Neural-network predictions for materials that may not exist (not calculations)

tetragonal PrOI(001)/orthorhombic SrN6(011) junction by ML-r2SCAN+rVV10 with HSE06 band edges (remark: 4f levels left out) -> valence band offset of PrOI with respect to SrN6 0.18 eV